Fd-3m Ge(100) on F-43m CdS(100); ML-r²SCAN+rVV10 with HSE06 band edges; ΔE_v (Ge relative to CdS): 1.87 eV
Cmce BaSiN2(010) on R3m BaTiO3(11-20); ML-r²SCAN+rVV10 with HSE06 band edges; ΔE_v (BaSiN2 relative to BaTiO3): 2.96 eV
zircon-type TaBO4(100)/tetragonal InGaP2(100) [zincblende (110)] interface; ML-r²SCAN+rVV10 with HSE06 band edges; ΔE_v (TaBO4 relative to InGaP2): -3.20 eV
orthorhombic SrGd2O4(001)/hexagonal AlN(0001)A interface; ML-r²SCAN+rVV10 with HSE06 band edges (remark: 4f levels left out); ΔE_v (SrGd2O4 relative to AlN): -0.35 eV